These calculated values have been blurred a little, so none is exact

## monoclinic HfO2, Nb at a Hf site next to a H interstitial
approximate HSE06 results
complex binding energy for total charge 0: 0.99 eV